Approximate values: calculated results with some random noise added.

We report the approximate DFT-HSE06 (2-/3-) thermodynamic transition level above the valence band edge for a Ga_Al-v_N pair in wurtzite aluminum nitride (P63mc) (remark: at or just beyond a band edge in HSE06) as about 5.98 eV.
Density functional theory with approximate DFT-HSE06 puts the (1+/0) thermodynamic transition level above the valence band edge for a S_C-C_i pair in 4H-silicon carbide (remark: S_C–C_i(0) has rearranged away from the named sites) at 1.25 eV.
When Lu on Hf's site next to S on O's site in monoclinic HfO2 (P21/c) (remark: a level of Lu_Hf–S_O may be missing) is treated with approximate DFT-HSE06, the (3+/1+) thermodynamic transition level above the valence band edge is 1.63 eV.
The approximate PBE0 result for the (0/1-) thermodynamic transition level above the valence band edge of a Ca_Y-v_O pair in cubic yttria (Ia-3) is about 4.83 eV.
The value we adopt for the approximate PBE0 (2+/1+) thermodynamic transition level above the valence band edge of a Ge_Si-Si_N pair in beta-silicon nitride (remark: Ge_Si–Si_N(+1) can rearrange into a lower defect; the host may rearrange around Ge_Si–Si_N(+1); Ge_Si–Si_N can rearrange into a lower defect) is 1.59 eV.
Within the approximate DFT-HSE06 approximation, the (0/1-) thermodynamic transition level above the valence band edge for a Ge-on-Si substitution next to a vanadium-on-Si substitution in 4H-silicon carbide takes the value about 1.61 eV.
The value we adopt for the approximate PBE0 (1-/2-) thermodynamic transition level above the valence band edge of a P_Si-v_Si pair in beta-silicon nitride (remark: the host may rearrange around P_Si–v_Si(-1); the host may rearrange around P_Si–v_Si(-2); P_Si–v_Si can rearrange into a lower defect) is about 2.02 eV.
